Machine-learning estimates (not calculations)

| compound | symmetry | functional | estimated bandgap [eV] |
|---|---|---|---|
| Mg$_{14}$Mo$_{35}$Ta$_{5}$Te$_{2}$ | R$\bar{3}$m | ML-r²SCAN | 0.0 |
| Au$_{12}$Pd$_{15}$Ti$_{2}$W$_{3}$Zr$_{2}$ | P2 | ML-r²SCAN | 0.0 |
| Ag$_{10}$Al$_{6}$AuGa | Pbam | ML-r²SCAN | 0.0 |
| Gd$_{3}$O$_{8}$Re | C2 | ML-r²SCAN | 2.0 |